Estimated by a model fitted to DFT

Q: What does ML-estimated r2SCAN+rVV10 give for orthorhombic Hf3AlN(010)/cubic LaPt2(110)?
A: The interfacial work of separation is 4.17 J m⁻².

Q: What does ML-estimated r2SCAN+rVV10 give for P6/mmm HfB2(10-11) on Fm-3m HoTe(100)?
A: The interfacial work of separation is 1.73 J m⁻².

Q: What does ML-estimated r2SCAN+rVV10 give for F-43m GaAs(110) on P-4m2 AlInP2(112) [zincblende (110)]?
A: The interfacial work of separation is 1.85 J m⁻².

Q: What does ML-estimated r2SCAN+rVV10 give for CuPd(110) in contact with β-silicon nitride-structured Si3N4(0001) (remark: this method failed its lab check)?
A: The interfacial work of separation is 1.94 J m⁻².

Q: What does ML-estimated r2SCAN+rVV10 give for Fd-3m ZnGa2O4(100) on P4/nmm SrHCl(001)?
A: The interfacial work of separation is 1.04 J m⁻².

Task: estimate the ML-estimated r2SCAN+rVV10 result for Pnma CoB(210) on Fd-3m Ge(100) (remark: this method failed a lab check: work of separation).
Answer: interfacial work of separation 2.73 J m⁻²

Task: estimate the ML-estimated r2SCAN+rVV10 result for CsCl-type PrMg(100)/cubic GaP(111)A (remark: this method failed a lab check: work of separation).
Answer: interfacial work of separation 2.39 J m⁻²

Task: estimate the ML-estimated r2SCAN+rVV10 result for face-centered cubic Au(110)/hexagonal CdS(0001)A (remark: this method failed a lab check: work of separation).
Answer: interfacial work of separation 1.31 J m⁻²